# Predictions of a model fitted to DFT for materials that may not exist (not calculations)

Formula & Method & Unrelaxed work of separation W_sep [J/m^2] \\
\hline
monolayer PbI2 on W(110) & ML-r²SCAN+rVV10 & 2.02 \\